Output of a DFT surrogate for possibly hypothetical materials

[ML-HSE06] amorphous Sc67Al19Si8Ti6 oxide (remark: a learned potential made the glass): estimated bandgap energy with band tails included = 4.8 eV
[ML-r2SCAN+rVV10 with HSE06 band edges] F-43m GaAs(110) on Amm2 La4O4Se3(110): band offset VBM(film) − VBM(substrate) = 1.1 eV
[ML-r2SCAN] Mg3Rh2 [I4/mmm], (101)-oriented surface: work function Φ = 3.6 eV
[ML-r2SCAN] Ga2CP [P63/mmc], one carbon and one phosphorus atom with their lattice sites swapped, charge: 0: formation energy of a close antisite pair = 2.1 eV
[ML-r2SCAN+rVV10] C20H20Cl4HgO14 [P-1]: electron effective mass m* = 6 m_0
[ML-HSE06] Sr12Ga4GeBiP13 [P-1]: estimated bandgap = 1.0 eV
[ML-r2SCAN+rVV10] amorphous Ge28Si5Se31Te36 (remark: a learned potential made the glass): density (d) = 4.7 g/cm3
[ML-r2SCAN+rVV10 with HSE06 band edges] monoclinic Ir4Si5(001) on a rhombohedral Al2O3(11-23) substrate, lattice match 2 (remark: this method failed a lab check): Φ_Bn = 3.6 eV
[ML-r2SCAN] Mg2MnGa3 [P63/mmc], (0001)-oriented surface: surface energy = 1.0 J m-2
[ML-r2SCAN+U] BaCr2F6 [C2/m] (remark: without LO-TO splitting): highest Γ-point phonon frequency = 506 1/cm
[ML-r2SCAN+rVV10 with HSE06 band edges] Fdd2 Au2O3(010) on F-43m ZnS(100), fit 2: band offset VBM(film) − VBM(substrate) = -0.1 eV
[ML-r2SCAN] Y3Au3Zn2Pd [P-62m]: Drude plasma frequency = 4.1 eV